Machine-learning estimates, not calculations

compound & theory & remark & work of separation W$_{sep}$ [J/m²] \\
\hline
P4/mmm CuAu(001) on Im-3m Nb(100) & estimated r2SCAN+rVV10 & - & 4.02 \\
cubic ScPd$_{3}$ (111) deposited on orthorhombic AlGaN$_{2}$ (100) [wurtzite (11-20)] & estimated r2SCAN+rVV10 & this method failed a lab check: work of separation & 2.22 \\
tetragonal MgF$_{2}$ (101) deposited on C54 RuAl$_{2}$ (001) & estimated r2SCAN+rVV10 & - & 0.77 \\
PtSe2(0001) [P-3m1] deposited on K2PtCl6(110) [Fm-3m] & estimated r2SCAN+rVV10 & this method failed a lab check: work of separation & 0.17 \\
Pm-3m YB6(111) on R-3 La4Ti3O12(0001) & estimated r2SCAN+rVV10 & this method failed a lab check: work of separation & 1.45 \\
I-43d Th3Sb4(110) on I4/mmm Th2N2Te(102) & estimated r2SCAN+rVV10 & - & 1.04 \\
body-centered cubic Nb (100) deposited on body-centered cubic W (110) & estimated r2SCAN+rVV10 & - & 4.92 \\
Pnma LaBO3(011) on P63/mmc MoSe2(0001) & estimated r2SCAN+rVV10 & - & 0.41 \\